CoTe2Cl10 (No. 9) by ML-r²SCAN+U+rVV10 and HSE06 -> ionic part of the relative permittivity 3.91
SiMo2O8 (No. 2), at 300 K by ML-r²SCAN+U+rVV10 -> constant-volume heat capacity 2.29 MJ/(m³ K)
La16Ni7MnIr8O48 (No. 2) by ML-r²SCAN+U -> atomic volume 12.6 Å³ per atom
Nb3AsS6 (No. 182) by ML-r2SCAN meta-GGA -> color coordinate L* 68.8